Machine-learning estimates, not calculations

## orthorhombic Si2N2O, Nb on the Si sublattice directly beside substitutional B on the Si site
estimated HSE06 results
equilibrium binding energy at the valence band's top: 0.18 eV

## hafnon (HfSiO4), Zr in place of one Hf atom beside Zr replacing a Hf atom
surrogate HSE06 results
remark: shallow levels aren't counted
location of ε(0/-1) above the valence band edge: 5.98 eV

## β-Ga2O3, Sb-on-Ga substitution paired with one Cu atom in an interstitial position at nearest-neighbour distance
ML-estimated HSE06 results
binding energy (positive if they attract) (Sb_Ga(0) + Cu_i(-1) → Sb_Ga–Cu_i(-1)): 0.56 eV

## quartz (SiO2) (P3221), S_O substitution paired with Te replacing an O atom
estimated HSE06 results
remark: shallow levels aren't counted
transition level above valence band (+2/+1): 1.78 eV

## hexagonal BN, vacancy on the B sublattice directly beside the N_B substitutional defect
ML-estimated HSE06 results
energy released by the reaction N_B(0) + v_B(-1) → N_B–v_B(-1): 1.8 eV

## rutile TiO2, complex of Hf at a Ti site and Ni in place of one Ti atom
estimated HSE06 results
binding energy with pair and constituents neutral: -0.03 eV

## zinc-blende GaAs, Hf on Ga's site next to Se on As's site
estimated HSE06 results
binding energy for Hf_Ga(+1) + Se_As(+1) → Hf_Ga–Se_As(+2): -0.35 eV

## monoclinic HfO2 (P21/c), Lu_Hf-N_O pair
ML-HSE06 results
pair binding energy at total charge -2: -0.42 eV

## β-Si3N4, interstitial Be next to interstitial H
ML-estimated HSE06 results
stabilization energy of the pair in Be_i(0) + H_i(-1) → Be_i–H_i(-1): 0.79 eV

## HfZrO4 (Pc), +3 state of Sc(i), ordered ferroelectric
ML-predicted HSE06 results
migration barrier: 2.49 eV

## periclase (MgO), nearest-neighbor pair of Lu substituting for Mg and Ga at a Mg site
estimated HSE06 results
remark: shallow levels aren't counted
transition level above valence band (+2/0): 5.11 eV

## wurtzite GaN, Be on Ga's site next to Hf on Ga's site
surrogate HSE06 results
binding energy evaluated at the valence band's top: 0.19 eV